Estimated by a model fitted to DFT

1. HfSiO4 [I41/amd], nearest-neighbor pair of a Mn_i interstitial and phosphorus in place of one silicon atom: estimated HSE06 reaction energy gain for P_Si(+1) + Mn_i(+2) → P_Si–Mn_i(+3) -0.71 eV
2. α-Al2O3 [R-3c], nearest-neighbour configuration of P substituting for Al and the Ni_i defect: ML-HSE06 binding energy associated with P_Al(0) + Ni_i(0) → P_Al–Ni_i(0) 1.56 eV
3. diamond cubic Si [Fd-3m], B on Si's site next to S on Si's site: estimated HSE06 binding energy (positive if they attract) (B_Si(-1) + S_Si(+2) → B_Si–S_Si(+1)) 0.8 eV
4. zinc-blende GaSb, mobile interstitial Co [+1]: ML-predicted HSE06 migration barrier 0.57 eV
5. cuprite (Cu2O), La_Cu-Li_i pair: surrogate HSE06 binding energy (positive if they attract) (between neutral defects) 0.01 eV
6. romarchite (SnO), substitutional Ag on the Sn site and Cu occupying one Sn site on neighbouring sites: ML-predicted HSE06 association energy for Ag_Sn(-1) + Cu_Sn(0) → Ag_Sn–Cu_Sn(-1) 0.24 eV
7. 4H-SiC, pair made of a Cr interstitial defect and vanadium on the Si site: ML-estimated HSE pair binding energy (energy released on pairing) for vanadium_Si′ + Cr_i^• -> (vanadium_Si-Cr_i)^× 1.61 eV
8. TiSi2 [Fddd], Ag on the Si site paired with a Si vacancy, C54: ML-predicted r2SCAN long-range migration barrier 1.38 eV
9. monoclinic HfO2, Se_O-F_i pair: ML-estimated HSE06 defect-pair binding energy for Se_O(+4) + F_i(-1) → Se_O–F_i(+3) 2.31 eV
10. monoclinic ZrO2, tungsten atom occupying a zirconium site beside chlorine at an oxygen site: ML-predicted HSE06 (remark: shallow levels aren't counted) transition level above valence band (+3/+2) 2.72 eV
11. zinc-blende AlAs, single Fe atom replacing Al immediately neighbouring the H interstitial: ML-predicted HSE06 pair binding energy at total charge +1 0.37 eV
12. zinc-blende CdTe, interstitially diffusing C, q = -2: estimated r2SCAN migration barrier 0.92 eV
13. CoSi2 [Fm-3m], Na_Si–V_Si complex, fluorite-type: ML-predicted r2SCAN long-range migration barrier 2.19 eV
14. diamond-cubic Ge [Fd-3m], complex of a Be_Ge substitution and substitutional Te on the Ge sublattice: ML-HSE06 binding energy (positive if they attract) (between neutral defects) 2.85 eV
15. bixbyite In2O3, S on O's site next to Sn on In's site: surrogate HSE06 neutral-state association energy -0.02 eV
16. 2H-WSe2, Al_W-La_W pair: ML-estimated HSE06 (remark: shallow levels aren't counted) transition level above valence band (0/-1) 0.41 eV
17. anatase TiO2, Hf_Ti substitutional defect and P substituting for O side by side: estimated HSE06 (remark: shallow levels aren't counted) +5/-1 charge-state transition energy above the VBM 2.65 eV
18. hexagonal La2O3 [P-3m1], Cr interstitial adjacent to the Li interstitial: ML-HSE06 (remark: shallow levels aren't counted) +5/+4 ionization level above the VBM 1.28 eV
19. zinc-blende SiGe [F-43m], N interstitial with Sc at a site normally held by Ge as its nearest neighbour, an ordered alloy: ML-HSE06 (remark: shallow levels aren't counted) -1/-2 transition level relative to the CBM (downward) 0.12 eV
20. h-BN [P63/mmc], complex of the H_i defect and Zr substituting for B at nearest-neighbour separation: ML-estimated HSE06 binding energy (positive if they attract) (Fermi level at mid-gap) 2.35 eV
21. wurtzite GaN, Li_Ga-Re_Ga complex: ML-estimated HSE06 fixed-charge binding energy (q = +2) 1.91 eV
22. fluorite CeO2, vacancy left by a missing O atom adjacent to the Te_O substitutional defect: estimated HSE06 (remark: shallow levels aren't counted) transition level for 0/-2 relative to the VBM 3.51 eV
23. SiO2, I atom at an interstitial site in the -1 charge state, α-quartz: estimated r2SCAN migration enthalpy 0.34 eV
24. wurtzite BeO, Cl_i interstitial beside Li in place of one Be atom: estimated HSE06 (remark: shallow levels aren't counted) position of the +1/0 level above the VBM 1.18 eV
25. ZnO [P63mc], diffusing Mn interstitials [0], wurtzite: estimated r2SCAN migration barrier 0.56 eV
26. beta-Si3N4 [P63/m], 1NN complex of Ge at a site normally held by Si with Y at a site normally held by Si: ML-HSE06 binding energy, neutral complex from neutral partners 0.07 eV
27. In0.5Ga0.5As, with In and Ga in alternate (001) planes (the real alloy is mostly random), Ag replacing an In atom next to Ca substituting for In: ML-predicted HSE06 complex binding energy, Ag_In(-1) + Ca_In(-1) → Ag_In–Ca_In(-2) -0.2 eV
28. wurtzite AlN [P63mc], complex of the B_Al substitutional defect and Sr occupying one Al site at nearest-neighbour separation: surrogate HSE06 (remark: shallow levels aren't counted) distance of the 0/-1 level below the conduction band 3.97 eV
29. cubic ZnTe, Fe-on-Zn substitution with substitutional Ga on the Te site as its nearest neighbour: surrogate HSE06 (remark: shallow levels aren't counted) ε(+1/0) − E_V 0.26 eV
30. rutile SnO2 [P42/mnm], Cu_i-Ni_i complex: ML-HSE06 (remark: shallow levels aren't counted) transition level above valence band (+3/+2) 1.51 eV
31. zircon, ZrSiO4, Al in place of one Si atom paired with a C_Zr substitution: ML-HSE06 reaction energy gain for Al_Si(-1) + C_Zr(+1) → Al_Si–C_Zr(0) 1.12 eV
32. rhombohedral LaAlO3, Cu_i-Fe_i pair: surrogate HSE06 binding energy evaluated at the valence band's top -1.47 eV